Task: estimate the ML-r2SCAN result for a film of Hf3Sr on amorphous Al2O3 (remark: a learned potential made the glass; this method failed a lab check).
Answer: WF_eff 3.2 eV

Task: estimate the ML-r2SCAN result for a film of crystalline HfTaN2 on amorphous Al2O3, with 4.5 interfacial O atoms per nm² (remark: a learned potential made the glass; this method failed a lab check).
Answer: WF_eff 4.5 eV

Task: estimate the ML-r2SCAN result for a film of BeGa on amorphous Al2O3 (remark: a learned potential made the glass; this method failed a lab check).
Answer: WF_eff 3.8 eV

Q: What does ML-r2SCAN give for a film of Sb3Pd on amorphous ZrO2 (remark: a learned potential made the glass; this method failed a lab check)?
A: The WF_eff is 4.7 eV.

Task: estimate the ML-r2SCAN result for Mg on amorphous Al2O3 (remark: a learned potential made the glass; this method failed a lab check).
Answer: WF_eff 3.4 eV

Q: What does ML-r2SCAN give for a film of largely disordered PtTc on amorphous Al2O3 (remark: a learned potential made the glass; this method failed a lab check)?
A: The WF_eff is 5.0 eV.

Task: estimate the ML-r2SCAN result for a film of Hf3Bi on amorphous ZrO2 (remark: a learned potential made the glass; this method failed a lab check).
Answer: WF_eff 3.6 eV

Task: estimate the ML-r2SCAN result for crystalline MoZrC2 on amorphous Al2O3 (remark: a learned potential made the glass; this method failed a lab check).
Answer: WF_eff 4.0 eV

Q: What does ML-r2SCAN give for a film of Pb3Ca on amorphous HfO2, with 2 interfacial O atoms per nm² (remark: a learned potential made the glass; this method failed a lab check)?
A: The WF_eff is 3.9 eV.

Q: What does ML-r2SCAN give for Mn3Pd on amorphous HfO2 with 2 O/nm² between them (remark: a learned potential made the glass; this method failed a lab check)?
A: The WF_eff is 4.4 eV.

Q: What does ML-r2SCAN give for a film of crystalline RuTa on amorphous HfSiO4 (remark: a learned potential made the glass; this method failed a lab check)?
A: The WF_eff is 4.4 eV.

Task: estimate the ML-r2SCAN result for a film of Cu3Ta on amorphous Al2O3, with 4.5 interfacial O atoms per nm² (remark: a learned potential made the glass; this method failed a lab check).
Answer: WF_eff 4.8 eV

Q: What does ML-r2SCAN give for a film of Ca3Mo on amorphous HfSiO4 (remark: a learned potential made the glass; this method failed a lab check)?
A: The WF_eff is 3.7 eV.

Task: estimate the ML-r2SCAN result for crystalline HfNbN2 on amorphous Al2O3 with 2 O/nm² between them (remark: a learned potential made the glass; this method failed a lab check).
Answer: WF_eff 4.1 eV

Task: estimate the ML-r2SCAN result for crystalline MoNi on amorphous Al2O3 with 7 O/nm² between them (remark: a learned potential made the glass; this method failed a lab check).
Answer: WF_eff 5.3 eV

Q: What does ML-r2SCAN give for a film of largely disordered Tl3Ta on amorphous SiO2 (remark: a learned potential made the glass; this method failed a lab check)?
A: The WF_eff is 3.8 eV.

Q: What does ML-r2SCAN give for largely disordered LuMo on amorphous ZrO2 (remark: a learned potential made the glass; this method failed a lab check)?
A: The WF_eff is 3.5 eV.

Q: What does ML-r2SCAN give for a film of crystalline VLuC2 on amorphous ZrO2 (remark: a learned potential made the glass; this method failed a lab check)?
A: The WF_eff is 3.9 eV.

Q: What does ML-r2SCAN give for a film of Mo3Ti on amorphous SiO2 (remark: a learned potential made the glass; this method failed a lab check)?
A: The WF_eff is 4.0 eV.

Task: estimate the ML-r2SCAN result for a film of HfBe on amorphous SiO2 (remark: a learned potential made the glass; this method failed a lab check).
Answer: WF_eff 3.7 eV

Q: What does ML-r2SCAN give for ZrV on amorphous Al2O3 with 2 O/nm² between them (remark: a learned potential made the glass; this method failed a lab check)?
A: The WF_eff is 3.6 eV.

Q: What does ML-r2SCAN give for a film of largely disordered TiTl on amorphous ZrO2 (remark: a learned potential made the glass; this method failed a lab check)?
A: The WF_eff is 3.7 eV.

Task: estimate the ML-r2SCAN result for CdAl on amorphous HfO2 (remark: a learned potential made the glass; this method failed a lab check).
Answer: WF_eff 3.5 eV

Q: What does ML-r2SCAN give for a film of Ru3V on amorphous ZrO2 (remark: a learned potential made the glass; this method failed a lab check)?
A: The WF_eff is 4.3 eV.

Q: What does ML-r2SCAN give for a film of Co3Hf on amorphous HfSiO4, with 4.5 interfacial O atoms per nm² (remark: a learned potential made the glass; this method failed a lab check)?
A: The WF_eff is 4.5 eV.

Q: What does ML-r2SCAN give for a film of crystalline Mo3TiC4 on amorphous HfO2 (remark: a learned potential made the glass; this method failed a lab check)?
A: The WF_eff is 4.4 eV.

Task: estimate the ML-r2SCAN result for a film of Ta3W on amorphous ZrO2, with 2 interfacial O atoms per nm² (remark: a learned potential made the glass; this method failed a lab check).
Answer: WF_eff 3.9 eV

Task: estimate the ML-r2SCAN result for a film of crystalline W3MoN4 on amorphous Al2O3, with 7 interfacial O atoms per nm² (remark: a learned potential made the glass; this method failed a lab check).
Answer: WF_eff 5.8 eV

Q: What does ML-r2SCAN give for Au3Al on amorphous Al2O3 (remark: a learned potential made the glass; this method failed a lab check)?
A: The WF_eff is 4.4 eV.

Task: estimate the ML-r2SCAN result for a film of Sb3Pb on amorphous ZrO2 (remark: a learned potential made the glass; this method failed a lab check).
Answer: WF_eff 4.4 eV

Task: estimate the ML-r2SCAN result for a film of Rh3Hf on amorphous SiO2 (remark: a learned potential made the glass; this method failed a lab check).
Answer: WF_eff 4.4 eV

Q: What does ML-r2SCAN give for a film of crystalline Hf3NbC4 on amorphous ZrO2 (remark: a learned potential made the glass; this method failed a lab check)?
A: The WF_eff is 4.1 eV.